A fitted model's guesses for possibly hypothetical materials (not calculations)

Calculations on Pm-3m Ca3PN(110) on Fm-3m HfO2(111) with ML-r2SCAN+rVV10 with HSE06 band edges yield a valence offset (film less substrate) of 5.07 eV.